Calculated results with some random noise added

* alpha-Ge, O_i defect paired with the Ge vacancy at nearest-neighbour distance: approximate HSE06 fixed-charge binding energy (q = 0) 1.43 eV
* bixbyite Y2O3, complex of Ca at a site normally held by Y and substitutional Zr on the Y site at nearest-neighbour separation: approximate HSE06 binding energy of the pair in charge state +1 0.02 eV
* hexagonal La2O3 (P-3m1), nearest-neighbor pair of Zr at a La site and Hf replacing a La atom: approximate HSE06 pair binding energy at total charge 0 0.72 eV
* HfZrO4 (Pc), 1NN complex of Ga substituting for Hf with a single Al atom replacing Zr, an ordered alloy: approximate HSE06 (remark: the host may rearrange around Al_Zr–Ga_Hf(0)) binding energy (positive if they attract) (between neutral defects) 1.03 eV